Surrogate-model predictions

Compound; Symmetry; Case; Theory; Remark; Result
monoclinic HfO2; -; 1NN complex of H at an interstitial site with Cd at a site normally held by Hf; estimated HSE06; shallow levels aren't counted; ε(-1/-3) referenced to the valence band edge 4.65 eV
ZrO2; P21/c; interstitial Ru diffusion, monoclinic, charge 0; estimated r2SCAN; -; energy barrier for diffusion (excluding formation) 2.55 eV
hexagonal La2O3; -; Sn at a site normally held by La directly beside one Co atom in an interstitial position; ML-HSE06; shallow levels aren't counted; transition level above valence band (-1/-2) 4.54 eV
SiO2; P3221; Br atom at an interstitial site with charge +3, α-quartz; ML-predicted HSE06; -; diffusion barrier 0.84 eV
4H-SiC; P63mc; 1NN complex of an extra Cu atom between lattice sites with O on the C sublattice; ML-estimated HSE06; -; Fermi-level-dependent binding energy at mid-gap 0.41 eV
silicon; -; S_Si-Cu_i pair; estimated HSE06; -; binding energy of the pair in charge state 0 1.14 eV
wurtzite AlN; -; interstitial H next to an extra, interstitial Li atom; surrogate HSE06; -; binding energy evaluated at the valence band's top -0.31 eV
α-Al2O3; -; nearest-neighbor pair of interstitial Li and Si on the Al site; ML-predicted HSE06; shallow levels aren't counted; +2/0 level relative to the VBM 6.12 eV
rhombohedral LaAlO3; -; Ga_Al substitution beside Ca substituting for Al; ML-estimated HSE06; -; binding energy (positive if they attract) (Ca_Al(+1) + Ga_Al(0) → Ca_Al–Ga_Al(+1)) 0.16 eV
litharge-type SnO; -; V_O defect adjacent to substitutional Cl on the O site; ML-estimated HSE06; -; binding energy, neutral complex from neutral partners 0.25 eV
GaAs; F-43m; Ta interstitial [+2], zinc-blende; estimated r2SCAN; -; long-range migration barrier 1.8 eV
zinc-blende SiGe; -; vacant Si site and one Zn atom in place of a host Ge atom side by side, an ordered alloy; ML-estimated HSE06; -; binding energy (positive if they attract) (between neutral defects) 1.77 eV
InP; -; He_int carrying total charge 0, zinc-blende; estimated r2SCAN; -; migration enthalpy 0.82 eV
β-Ga2O3; -; Li on Ga's site next to W on Ga's site; ML-predicted HSE06; -; binding energy (positive if they attract) (Li_Ga(-2) + W_Ga(+1) → Li_Ga–W_Ga(-1)) 1.04 eV
Si2N2O; Cmc21; La on Si's site next to Zr on Si's site; ML-predicted HSE06; -; energy released by the reaction La_Si(-1) + Zr_Si(-1) → La_Si–Zr_Si(-2) -0.22 eV